Estimates for ideal, clean interfaces

{"formula": "Cr3C(011) deposited on Hf5Te4(100)", "xc": "ML-estimated r2SCAN+rVV10", "work of separation W_sep [J/m2]": 2.11}
{"formula": "YSe(100) deposited on LiF(100)", "xc": "ML-estimated r2SCAN+rVV10", "remark": "this method failed a lab check: work of separation", "work of separation W_sep [J/m2]": 0.45}
{"formula": "TiAl(101)/Pd2Si(11−21)", "xc": "ML-estimated r2SCAN+rVV10", "remark": "this method has passed no lab check, and failed one on pairs that react", "work of separation W_sep [J/m2]": 3.47}
{"formula": "P4/mmm SrNb4O6(001) on I4/mcm Zr2Si(001)", "xc": "ML-estimated r2SCAN+rVV10", "work of separation W_sep [J/m2]": 2.65}
{"formula": "Rh(001)/ZrSi(210)", "xc": "ML-estimated r2SCAN+rVV10", "remark": "this method has passed no lab check, and failed one on pairs that react", "work of separation W_sep [J/m2]": 5.04}
{"formula": "CuRhO2(10-14) deposited on Rb2O(110)", "xc": "ML-estimated r2SCAN+rVV10", "work of separation W_sep [J/m2]": 1.37}
{"formula": "Mo(110)/VC(110)", "xc": "ML-estimated r2SCAN+rVV10", "remark": "this method has passed no lab check, and failed one on pairs that react", "work of separation W_sep [J/m2]": 5.42}
{"formula": "Pd13Te3(111) deposited on NbRu(111)", "xc": "ML-estimated r2SCAN+rVV10", "work of separation W_sep [J/m2]": 4.81}